Approximate values from a learned model for known or invented materials (not simulated directly):

ML-r2SCAN+SOC predicts that C₃H₄N₆O₂ [P2₁/c] has a CB spin-splitting coefficient α of 0.0000 eV Å.
ML-r2SCAN+SOC gives SeO3 [P-1] a CB spin-splitting coefficient α of 0.0000 eV Å.
ML-r2SCAN+SOC predicts that Li₂KCsSe₂Cl₁₂ [C2/c] has a CB spin-splitting coefficient α of 0.0000 eV Å.
ML-r2SCAN+SOC predicts that SnV₂Tl₂Sr₂Cs₂S₁₁ [P-1] has a CB spin-splitting coefficient α of 0.0000 eV Å.
ML-r2SCAN+SOC predicts that C₇H₆O₃Ta [Pmn2₁] has a CB spin-splitting coefficient α of 0.1009 eV Å.
ML-r2SCAN+SOC predicts that C14H14B2N2O12Au [P-1] has a CB spin-splitting coefficient α of 0.0000 eV Å.
ML-r2SCAN+SOC predicts that CsAl₄SbMoO₁₂ [R-3] has a CB spin-splitting coefficient α of 0.0000 eV Å.
ML-r2SCAN+SOC gives chromium trioxide [P2₁2₁2₁] a CB spin-splitting coefficient α of 0.0742 eV Å.
ML-r2SCAN+SOC predicts that Rb3HSe [P63] has a CB spin-splitting coefficient α of 0.0620 eV Å.
ML-r2SCAN+SOC predicts that Rb2CdI4 [I-4] has a CB spin-splitting coefficient α of 0.0875 eV Å.
ML-r2SCAN+SOC predicts that K2LiIn2AgF10 [C2/c] has a CB spin-splitting coefficient α of 0.0000 eV Å.
ML-r2SCAN+SOC predicts that GaAuLi₂Se₄ [P2/m] has a CB spin-splitting coefficient α of 0.0000 eV Å.
ML-r2SCAN+SOC predicts that Rb₂Sb₂As₂O [C2/m] has a CB spin-splitting coefficient α of 0.0000 eV Å.
ML-r2SCAN+SOC predicts that NMg₄Mg₂PS₃ [P2₁/c] has a CB spin-splitting coefficient α of 0.0000 eV Å.
ML-r2SCAN+SOC gives Na₂Zn₃Se₄O₁₂ [C2/c] a CB spin-splitting coefficient α of 0.0000 eV Å.
ML-r2SCAN+SOC gives Hg₄SnBaTe₃S₃ [Pmn2₁] a CB spin-splitting coefficient α of 0.5718 eV Å.